Estimated by a model fitted to DFT

wurtzite zinc oxide (P6_3mc), (Cu(Zn) + Ga(O)) complex
functional: ML-estimated HSE06
complex binding energy (Cu(Zn)⁰ + Ga(O)³⁺ -> (Cu(Zn)–Ga(O))³⁺, isolated defects minus complex): 0.95 eV

monoclinic hafnia (P2_1/c), (F(O) + Re(Hf)) complex
functional: ML-HSE06
complex binding energy (F(O)⁺ + Re(Hf)⁰ -> (F(O)–Re(Hf))⁺, isolated defects minus complex): 0.02 eV

cassiterite (tin dioxide), (F(O) + Co(i)) complex
functional: ML-HSE06
remark: shallow levels aren't counted
(3+/2+) triple donor level below the conduction band: 1.24 eV

bixbyite In2O3 (Ia-3), C on O's site next to Se on O's site
functional: estimated HSE06
remark: shallow levels aren't counted
(6+/4+) transition level above the valence band: 1.28 eV

zinc-blende ZnTe, migration of the carbon interstitial, q = -2
functional: estimated r²SCAN
migration barrier: 0.81 eV

wurtzite BeO (P63mc), interstitial Cr next to interstitial vanadium (V, which isn't a vacancy)
functional: ML-estimated HSE06
complex binding energy (Cr(i)²⁺ + vanadium(i)³⁺ -> (Cr(i)–vanadium(i))⁵⁺, isolated defects minus complex): -2.63 eV

HfZrO4 (HZO) (Pc), (Na(Hf) + Hf(i)) complex, ordered mixed crystal
functional: surrogate HSE06
complex binding energy (Na(Hf)³⁻ + Hf(i)⁴⁺ -> (Na(Hf)–Hf(i))⁺, isolated defects minus complex): 3.32 eV

wurtzite AlN (P63mc), C on Al's site next to La on Al's site
functional: estimated HSE06
remark: shallow levels aren't counted
(2+/+) double donor level above the valence band: 0.54 eV

2H-molybdenum disulphide, (Ag(Mo) + Te(S)) complex
functional: surrogate HSE06
complex binding energy (Ag(Mo)⁰ + Te(S)⁰ -> (Ag(Mo)–Te(S))⁰, isolated defects minus complex): 0.44 eV

zinc-blende indium phosphide (F-43m), (N(P) + Na(In)) complex
functional: surrogate HSE06
complex binding energy (Fermi energy at the conduction band edge, isolated defects minus complex): 0.59 eV

zinc-blende SiGe, (Bi(Ge) + Pd(Si)) complex, ordered mixed crystal
functional: surrogate HSE06
complex binding energy (Bi(Ge)⁺ + Pd(Si)²⁻ -> (Bi(Ge)–Pd(Si))⁻, isolated defects minus complex): 0.92 eV

cubic boron arsenide (F-43m), (Sb(B) + Sr(B)) complex
functional: surrogate HSE06
complex binding energy (neutral pair from neutral constituents, isolated defects minus complex): 1.01 eV